Machine-learning estimates for known or invented materials.

Calculations on ZnFe2O4 in R-3 with ML-r2SCAN+U and HSE06 yield an electronic permittivity of 3.88.
Calculations on triclinic Hf7TiO16 in P1 with ML-r2SCAN yield an electronic permittivity by r2SCAN of 4.89.
With ML-r2SCAN, we obtain for orthorhombic KGeTaO5 in Pna21 an electronic permittivity of 3.40.
Calculations on monoclinic Be4BPS4 in Pm with ML-r2SCAN and r2SCAN+rVV10 yield an electronic permittivity of 5.71.
Calculations on orthorhombic RbTaO(PtO3)2 in Cmcm with ML-HSE06 yield an electronic permittivity of 4.87.
Calculations on tetragonal HgZnS2 in P-4m2 with ML-r2SCAN yield an electronic permittivity by r2SCAN of 7.11.
With ML-r2SCAN+U and HSE06, we obtain for BaV(BO3)2 in R-3 an electronic permittivity of 3.74.
Calculations on monoclinic IrBiAs in P21/c with ML-r2SCAN yield an electronic permittivity of 28.1.
With ML-HSE06, we obtain for AlSeTe in P21/c an electronic permittivity of 7.46.
With ML-r2SCAN, we obtain for monoclinic Fr2UO2S2 in C2/m an electronic permittivity of 4.12.
Calculations on stannite-type Ag2FeSnS4 with ML-r2SCAN and PBEsol+U yield an electronic permittivity of 9.2.
Calculations on Rb4U3O8(AsO4)2 in P21/m with ML-HSE06 yield an electronic permittivity of 2.93.